compound	space group	method	r2SCAN gap with the coupling [eV]
BeAg7Cl7F9	C2/c, No. 15	ML-r2SCAN + SOC	0.35
RbAuPtF6	P312, No. 149	ML-r2SCAN + SOC	2.04
RbBeAlAs2	Cmme, No. 67	ML-r2SCAN + SOC	1.59
K2CdSiTe2Se2	Fmm2, No. 42	ML-r2SCAN + SOC	1.71
AuH2S	C2/m, No. 12	ML-r2SCAN + SOC	1.39
BaCa2MgSi2O8	P-3, No. 147	ML-r2SCAN + SOC	5.98
Pb2NiTiO6	Fm-3m	ML-r2SCAN + SOC	0.45
TlCs2PaCl8	P2/m, No. 10	ML-r2SCAN + SOC	1.76
CeOsH6	R-3m	ML-r2SCAN + SOC	0.62
CaSiH6	R-3m, No. 166	ML-r2SCAN + SOC	2.36
K4Be3O5	C2/c, No. 15	ML-r2SCAN + SOC	3.92
KTaN2	C2/c, No. 15	ML-r2SCAN + SOC	2.62
LiBa4GaSb4	P2, No. 3	ML-r2SCAN + SOC	0.53
C16H14IN5	P21	ML-r2SCAN + SOC	2.76
BaCa4Ge2N6	P2_1/c, No. 14	ML-r2SCAN + SOC	2.60
Rb2Sn2Te3	C2/c, No. 15	ML-r2SCAN + SOC	1.01
BaTa2S6	C2/m	ML-r2SCAN + SOC	1.48
Zr2Ge3Sb2Rh5	P-1, No. 2	ML-r2SCAN + SOC	0.18
Sr6H6I3Br2Cl	P-1, No. 2	ML-r2SCAN + SOC	4.04
CsRbGeI4	P21/m	ML-r2SCAN + SOC	2.52
Cs4K2BiAs	P-6m2, No. 187	ML-r2SCAN + SOC	0.13
HC3NO5	P2_1/c, No. 14	ML-r2SCAN + SOC	2.30
Ca5Lu2FeSb2O6	P1, No. 1	ML-r2SCAN + SOC	0.45
LiGaSe2	Pna21	ML-r2SCAN + SOC	2.69
Rb2SrSnI6	P21	ML-r2SCAN + SOC	2.79
TiGePbO6	Amm2, No. 38	ML-r2SCAN + SOC	1.21
YbEu7Co2Br10	C2/m, No. 12	ML-r2SCAN + SOC	0.16
Cd2ZnAs6	F222, No. 22	ML-r2SCAN + SOC	0.65
LiAgCaBr4	Imma	ML-r2SCAN + SOC	3.55
K2LaYS4	P2/m, No. 10	ML-r2SCAN + SOC	2.73
Li2Y2HfS6	C2/m, No. 12	ML-r2SCAN + SOC	1.99
Lu4H11C4N8O5	P-1	ML-r2SCAN + SOC	3.50